At the ML-r²SCAN level, (Ho,Sc)O_x-inserted amorphous SiO₂/HfO₂ (inserted cations: 75% Ho, 25% Sc) (remark: a learned potential made the glass; this method failed a lab check; the HfO2 is largely crystalline) shows a threshold shift of -0.30 V.
At the ML-r²SCAN level, (V,B)O_x-inserted amorphous SiO₂/HfO₂ (inserted cations: 75% V, 25% B) (remark: a learned potential made the glass; this method failed a lab check; the HfO2 is largely crystalline) shows a threshold shift of -0.21 V.
At the ML-r²SCAN level, amorphous SiO2/HfO2 with an oxide layer of 75% Gd and 25% Ac (remark: a learned potential made the glass; this method failed a lab check; the HfO2 is largely crystalline) shows a threshold shift of -0.50 V.
At the ML-r²SCAN level, amorphous SiO2/HfO2 with an oxide layer of 75% Ga and 25% Tb (remark: a learned potential made the glass; this method failed a lab check; the HfO2 is largely crystalline) shows a threshold shift of -0.05 V.